These calculated values have been blurred a little, so none is exact

According to approximate HSE06, the C_Si-F_O complex in alpha-quartz SiO2 (space group #154) (remark: the host may rearrange around F_O(0)) has a binding energy (positive if they attract) (C_Si(0) + F_O(0) → C_Si–F_O(0)) of 2.8 eV.
At the approximate HSE06 level, the Ga_Mg-V_Mg complex in B1 MgO shows a transition level above valence band (+2/+1) of 0.56 eV.
According to approximate HSE06, the Sc_Zr-H_i complex in baddeleyite (ZrO2) has a binding energy (positive if they attract) (between neutral defects) of 5.06 eV.
According to approximate r2SCAN, Au hopping between interstitial positions in monoclinic HfO2 (space group #14) (+3 charge state) has a migration barrier (in all three dimensions) of 3.8 eV.